Surrogate-model predictions

Pmmn Cu₃Al(001) deposited on P4₂/mnm MoO₂(101) was studied in ML-predicted r2SCAN+rVV10, where its work of separation equals 2.08 J/m^2.
P6₃/mmc V₂GaC(101̄0) deposited on F4̄3m ScNiBi(110) was studied in ML-predicted r2SCAN+rVV10 (remark: this method failed a lab check: work of separation), where its work of separation equals 1.65 J/m^2.